Compound & Space group & Case & Method & Remark & Result \\
\hline
Os on amorphous ZrO2 with 7 O/nm² between them & - & - & ML-r2SCAN & a learned potential made the glass & work of separation W_sep without relaxation 1.95 J m⁻² \\
SrCdZn2Te4 & I-4, No. 82 & - & ML-r2SCAN & - & high-frequency dielectric constant ε∞ (r2SCAN) 6.99 \\
RbI(100) covered by SnO2(100) & - & - & ML-r2SCAN+rVV10 with HSE06 band edges & - & barrier height for holes going from the film to the substrate -1.49 eV \\
CoAl(110)/Ti-terminated 211 MAX-structured Ti2SC(0001) stack & - & - & ML-r2SCAN+rVV10 & this method failed a lab check & reversible work per unit area to separate the interface into two free surfaces 4.49 J m⁻² \\
SrSn(PO4)2 & C2/c, No. 15 & oxygen-site nitrogen & ML-r2SCAN with HSE06 band edges & further charges may be stable & trap level Et − Ev (-/0) 2.72 eV \\
cubic PbTiO3(110)/trigonal Si3N4(10-10) interface & - & - & ML-r2SCAN+rVV10 & this method failed a lab check & work per unit area to separate the interface into two free surfaces 3.04 J m⁻² \\
Fe3Si3Ir4Rh2 & F-43m & - & ML-r2SCAN & - & orientation-averaged linear expansion coefficient α(300 K) 7.7 10⁻⁶/K \\
amorphous Ge45Mg11Sb5Se33Te6 & - & - & an ML model of a learned potential & - & specific mass 4.67 g/cm³ \\
dicesium sulfide & Fm-3m, No. 225 & (331) facet & ML-r2SCAN+rVV10 & - & ionization potential 2.77 eV \\
Ba2OTe(001) covered by SiC(110) [F-43m] & - & - & ML-r2SCAN+rVV10 with HSE06 band edges & - & barrier height for holes going from the film to the substrate -0.24 eV \\
AgZnGaS3 & Cm, No. 8 & sulfur vacancy (V_S) diffusion, ion charge: -2, path: the easiest & ML-HSE06 on a learned potential's paths & - & diffusion energy barrier 0.95 eV \\
AuI(001) covered by TiO2(110) [P42/mnm] & - & - & ML-r2SCAN+rVV10 with HSE06 band edges & - & barrier height for holes going from the film to the substrate -2.59 eV \\
Co3Al & P4/mmm, No. 123 & (102) facet & ML-r2SCAN & - & E_surf 2.33 J m⁻² \\
Ge/Al0.75Ga0.25As on GaAs0.8125Sb0.1875(001) & - & - & ML-HSE06 + SOC & this method failed a lab check & barrier height for electrons going from the first layer to the second layer 0.26 eV \\
Mg2Sn(110) covered by BaHI(001), coincidence cell 3 & - & - & ML-r2SCAN+rVV10 with HSE06 band edges & - & barrier height for holes going from the film to the substrate -2.72 eV \\
As6UO12 & R-3, No. 148 & uranium-site niobium & ML-r2SCAN with HSE06 band edges & further charges may be stable & trap level Et − Ev (-/0) 1.02 eV \\
crystalline TaWN2 on amorphous HfSiO4 with 2 O/nm² between them & - & - & ML-r2SCAN & a learned potential made the glass; this method failed a lab check & metal gate effective work function 5.47 eV \\
LiSb2PdBr2 & P4mm, No. 99 & - & ML-r2SCAN+U+rVV10 & - & plasma energy 3.58 eV \\
In & I4/mmm & dilute La solute & ML-r2SCAN & - & solution energy E_sol (elemental solute reference) -1.88 eV \\
Ba2GaNbO6 & Fm-3m, No. 225 & niobium-site zirconium & ML-HSE06 & further charges may be stable & trap level Et − Ev (-/0) 0.47 eV \\
CoRh(BO3)2 & R-3 & - & ML-r2SCAN+U & without LO-TO splitting & highest optical phonon frequency at Γ 1261 cm⁻¹ \\
Tc5Ge3 & I4/mcm & - & ML-r2SCAN & - & electron-phonon resistivity at 300 K 156 micro-ohm cm \\
Cs3InO3 & P21/m, No. 11 & - & ML-r2SCAN+rVV10 & - & electron band mass 0.42 m_e \\
glassy Ge0.44Te0.56 & - & - & ML-HSE06 & a learned potential made the glass & estimated Eg excluding tail states 1.20 eV \\
BaSrLaHo2O6F & P4/nmm, No. 129 & - & ML-r2SCAN+U & - & formation energy per atom -3.69 eV per atom \\
amorphous Si67Sr33 oxynitride with 14% N & - & - & an ML model of a learned potential & - & specific mass 3.20 g/cm³ \\
Cu2CrS4 & I-42m, No. 121 & T/K = 300 & ML-r2SCAN+rVV10 & - & phonon thermal conductivity of the isotopically pure crystal 9.1 W m-1 K-1 \\
W3Mn/a-SiO2 interface & - & - & ML-r2SCAN & a learned potential made the glass; this method failed a lab check & metal gate effective work function 4.20 eV \\
NdMg2(110) on top of InSb(110) & - & - & ML-r2SCAN+rVV10 with HSE06 band edges & this method failed a lab check; 4f levels left out & Schottky barrier Φn -0.19 eV \\
Ca4SiN4 & P-1, No. 2 & (001) facet, from the bulk band edges & ML-r2SCAN & - & ionization potential 1.97 eV \\
amorphous Ti64Al36 oxide & - & - & an ML model of a learned potential & - & specific mass 3.97 g/cm³ \\
LaYTh10 & Cmmm, No. 65 & (110) facet & ML-RPBE & - & adsorption energy of atomic oxygen at the GGA-RPBE level -2.80 eV \\